Crystal, Space group, Theory, Bulk modulus B [GPa]
monoclinic Sc-In-Ni-Pb compound Sc6InNi3Pb2, P21/m, ML-r2SCAN, 82
cubic LiCoH3 (lithium cobalt hydride), Pm-3m, ML-r2SCAN, 99
tetragonal USi3Sn3Ru2, P4mm, ML-r2SCAN, 118
tetragonal aluminum orthotantalate, I-4, ML-r2SCAN, 11
Hf3MnB8, P6/mmm, ML-r2SCAN, 244
orthorhombic LaCaVMoO6, P212121, ML-r²SCAN+U, 167
rhombohedral Mg-Zn-Co compound Mg2Zn3Co2, R-3m, ML-r2SCAN, 82
tetragonal Y5AsSe4, I4/mmm, ML-r²SCAN+rVV10, 84